c-BN(110) grown on AgLaOS(001), fit 2
functional: ML-r2SCAN+rVV10
remark: this method failed a lab check
W_sep: 0.62 J/m2

PtSi(100) grown on LiCl(100)
functional: ML-r2SCAN+rVV10
remark: this method failed a lab check
W_sep: 0.39 J/m2

TbHg(111) grown on Bi₂Se₃(0001)
functional: ML-r2SCAN+rVV10
remark: this method failed a lab check
W_sep: 2.43 J/m2

InP(110) grown on K₂PtCl₆(110)
functional: ML-r2SCAN+rVV10
remark: this method failed a lab check
W_sep: 0.38 J/m2